compound; space group; method; result
NbMg₂N₃; Cmc2₁, No. 36; ML-DFT (r2SCAN); ε_∞ (r2SCAN) 5.14
KRb3Cu4O6; P63mc; ML-r2SCAN+U; bulk modulus B_0 48.7 GPa